According to ML-hybrid DFT (HSE06), 12H-V2Ru2Ba6Na2O17 has a predicted minimum direct band gap of 2.78 eV.